Crystal & Space group & Case & Method & Result \\
\hline
Lu$_{3}$Pd$_{5}$ & Cmcm & (010) slab & ML-r2SCAN & adsorption energy of H by r2SCAN -0.50 eV \\
Ag$_{2}$CdSe$_{4}$Sn & I-4 & (110) slab & an ML model of the study of adsorption in HSE06+D4 (starting from r2SCAN+rVV10's structures) & adsorption energy of O by HSE06+D4 2.13 eV \\